## orthorhombic ZrC2IN3 in No. 59
ML-r2SCAN+rVV10 shifted to the HSE06 gap results
photon energy hν at the 10 per micron onset of direct absorption: 3.2 eV

## Ca3Ta2O8 in R-3m
ML-r2SCAN shifted to the HSE06 gap results
photon energy hν at the 10 per micron onset of direct absorption: 6.7 eV

## K3LiHf2Se6 in C2/m
ML-r2SCAN shifted to the HSE06 gap results
photon energy hν at the 10 per micron onset of direct absorption: 3.0 eV

## monoclinic Cu4Y8SrCa3O20 in No. 6
ML-r2SCAN shifted to the HSE06 gap results
photon energy hν at the 10 per micron onset of direct absorption: 4.2 eV

## tetragonal Mn9Pu2Na6Cs3Cl33 in No. 134
ML-r2SCAN+rVV10 shifted to the HSE06 gap results
photon energy hν at the 10 per micron onset of direct absorption: 5.4 eV

## cubic SnPb7Te8 in No. 225
ML-r2SCAN shifted to the HSE06 gap + SOC results
photon energy hν at the 10 per micron onset of direct absorption: 1.0 eV

## triclinic C12H12ClCuSe4O4S4 in No. 2
ML-r2SCAN+rVV10 shifted to the HSE06 gap results
photon energy hν at the 10 per micron onset of direct absorption: 2.0 eV

## trigonal CrSrTeO6 in No. 149
ML-r2SCAN shifted to the HSE06 gap results
photon energy hν at the 10 per micron onset of direct absorption: 3.5 eV

## SrLa2Cu3O7 in Pbam
ML-r2SCAN+U shifted to the HSE06 gap results
photon energy hν at the 10 per micron onset of direct absorption: 3.0 eV

## orthorhombic GaScTe3 in No. 62
ML-r2SCAN shifted to the HSE06 gap + SOC results
photon energy hν at the 10 per micron onset of direct absorption: 2.0 eV

## Fe8Bi2IrRhO14 in P-4m2
ML-r2SCAN+U shifted to the HSE06 gap results
photon energy hν at the 10 per micron onset of direct absorption: 2.1 eV

## monoclinic B7H11N3O5 in No. 4
ML-r2SCAN+rVV10 shifted to the HSE06 gap results
photon energy hν at the 10 per micron onset of direct absorption: 7.3 eV

## K3RbP2O7 in C2221
ML-r2SCAN shifted to the HSE06 gap results
photon energy hν at the 10 per micron onset of direct absorption: 8.4 eV

## triclinic C13H10Cl2N2PoS in No. 2
ML-r2SCAN+rVV10 shifted to the HSE06 gap results
photon energy hν at the 10 per micron onset of direct absorption: 3.3 eV

## Zn4MnO5 in P-1
ML-r2SCAN shifted to the HSE06 gap results
photon energy hν at the 10 per micron onset of direct absorption: 3.6 eV

## In2GaTe4Br in C2
ML-r2SCAN+rVV10 shifted to the HSE06 gap results
photon energy hν at the 10 per micron onset of direct absorption: 2.5 eV